Estimated by a model fitted to DFT

- orthorhombic MoO₃(100) deposited on rhombohedral RbErS₂(101̄4): estimated r²SCAN+rVV10 separation work 0.47 J/m2